Surrogate-model predictions

formula; symmetry; system; functional; remark; result
diamond; -; Sc on the C sublattice with N at an interstitial site as its nearest neighbour; estimated HSE06; -; equilibrium binding energy at mid-gap 2.23 eV
monoclinic ZrO2; -; single Lu atom replacing Zr next to the Y_Zr substitutional defect; ML-estimated HSE06; -; charge-neutral pair binding energy 1.03 eV
Nb; Im-3m; migration of interstitial He, bcc; ML-predicted r2SCAN; -; migration barrier 0.15 eV
2H-MoS2; P63/mmc; single I atom replacing S next to the F-on-S substitution; estimated HSE06; shallow levels aren't counted; +1/0 thermodynamic level (from VBM) 0.76 eV